crystal & space group & system & functional & remark & result \\
\hline
In$_{4}$NiLa$_{2}$ & Amm2, No. 38 & - & ML-r2SCAN & - & energy of formation -0.57 eV per atom \\
InB$_{3}$O$_{6}$ & P$\bar{1}$, No. 2 & single B ↔ In site swap, charge: 0 & ML-r2SCAN & - & energy to exchange two nearby atoms 3.22 eV \\
NiSn$_{2}$O$_{6}$ & P312, No. 149 & - & ML-r2SCAN+U & - & shear modulus 107 GPa \\
BaGeP$_{2}$ & P4$_{1}$2$_{1}$2, No. 92 & P self-interstitial & ML-HSE06 & further charges may be stable & transition level above valence band (0/-1) 0.94 eV \\
amorphous Sn48Te17Se35 & - & - & ML-r2SCAN+rVV10 & a learned potential made the glass & density 5.59 g/cm³ \\
I4/mmm Sr$_{2}$TiO$_{4}$ (001)/R$\bar{3}$m B$_{6}$P (10$\bar{1}$1) interface & - & - & ML-r2SCAN+rVV10 with HSE06 band edges & - & valence offset (film less substrate) -1.04 eV \\
Tb$_{2}$Pb$_{3}$Se$_{6}$ & R$\bar{3}$m, No. 166 & (0001) surface, from the bulk band edges & ML-r2SCAN+rVV10 & 4f levels left out & ionization potential 5.83 eV \\
V$_{2}$Ti$_{29}$N$_{38}$ & C2/m, No. 12 & - & ML-r2SCAN & - & predicted band gap 0.00 eV \\
GaBeCuSe$_{3}$ & Cm, No. 8 & Cr-on-Ga substitution, in the growth environment that most promotes this defect & ML-r2SCAN with HSE06 band edges & further charges may be stable & formation energy with Fermi level in mid gap 0.83 eV \\
R$\bar{3}$m Sb$_{2}$Te$_{3}$ (0001) contacted by Im$\bar{3}$m Mo (111) & - & - & ML-r2SCAN+rVV10 with HSE06 band edges & this method failed a lab check & electron barrier -0.14 eV \\
lutetium carbodiimide & C2/m, No. 12 & - & ML-r2SCAN & - & shear modulus 45.2 GPa \\
In$_{3}$LaTe$_{6}$ & P2$_{1}$/m, No. 11 & In self-interstitial, in the growth environment that most promotes this defect & ML-r2SCAN+rVV10 with HSE06 band edges & further charges may be stable & formation energy with Fermi level in mid gap 0.73 eV \\
P6/mmm NdGa$_{2}$ (0001) on top of P6$_{3}$/mcm Zr$_{5}$Al$_{3}$C (0001) & - & - & ML-r2SCAN+rVV10 & this method failed a lab check & work of separation 3.30 J/m² \\
LiCaYMgSe4 & P2/m & - & ML-DD-RSH-CAM with spin-orbit coupling & - & predicted band gap 2.88 eV \\
OsTlRbO$_{4}$ & R$\bar{3}$, No. 148 & - & ML-r2SCAN+U & - & shear modulus 9.0 GPa \\
Pnma AlO$_{2}$H (100) contacted by I4/mmm MoSi$_{2}$ (001) & - & - & ML-r2SCAN+rVV10 with HSE06 band edges & this method failed a lab check & electron barrier 3.52 eV \\
largely disordered Al$_{3}$Ru on an a-HfO$_{2}$ substrate & - & - & ML-r2SCAN & a learned potential made the glass & unrelaxed work of separation 2.49 J/m² \\
Ca4SiGe3Rh4 & P63mc & - & ML-r2SCAN & - & energy of formation -0.83 eV per atom \\
a-TiSiYO$_{x}$N$_{y}$ (Ti:Si:Y = 63:31:6, O:N = 73:27) & - & - & ML-r2SCAN & a learned potential made the glass & formation energy -2.43 eV/atom \\
CoScB$_{2}$ & Pmmn, No. 59 & - & ML-PBEsol & - & shear modulus 138 GPa \\
a-HfZrBO$_{x}$N$_{y}$ (Hf:Zr:B = 72:18:10, O:N = 50:50) & - & - & ML-r2SCAN+rVV10 & a learned potential made the glass & density 8.72 g/cm³ \\
P6$_{3}$/mmc WSe$_{2}$ (0001)/I4/mmm Ba$_{2}$HfS$_{4}$ (001) interface & - & - & ML-r2SCAN+rVV10 with HSE06 band edges & - & valence offset (film less substrate) 0.11 eV \\
silicon dichloride & Pnma, No. 62 & - & ML-r2SCAN & - & electronic permittivity by r2SCAN 3.26 \\
Ta2H & P-31m & - & ML-r2SCAN & - & mean linear thermal expansion at 300 K 6.1 ppm/K \\
Al29CdSiBiP30 & C2 & (20-3) surface & ML-r2SCAN & - & ionization potential 5.46 eV \\
Pt$_{9}$Ni$_{2}$Mo & P4/mmm, No. 123 & - & ML-r2SCAN & - & bulk modulus 257 GPa \\
Re (0001) on YVO$_{4}$ (100) (zircon structure) & - & - & ML-r2SCAN+rVV10 & this method failed a lab check & work of separation 1.06 J/m² \\
Fm$\bar{3}$m Na$_{2}$O (111) on top of Pm$\bar{3}$m ScPt$_{3}$ (110) & - & - & ML-r2SCAN+rVV10 & this method failed a lab check & work of separation 1.74 J/m² \\
ScCu$_{6}$ & P$\bar{1}$, No. 2 & - & ML-r2SCAN & - & shear modulus 42.7 GPa \\
SmYAl2Fe2O9 & P31c & neutral O vacancy, O-rich & ML-HSE06 & - & defect formation energy 4.50 eV \\
a-Sn$_{0.78}$Ti$_{0.12}$La$_{0.1}$O$_{1.95}$ & - & - & ML-r2SCAN+rVV10 & a learned potential made the glass & Young's modulus 121 GPa \\
Sn$_{7}$GaSI$_{7}$Cl$_{8}$ & P3m1, No. 156 & - & ML-r2SCAN & - & electronic permittivity by r2SCAN 5.07 \\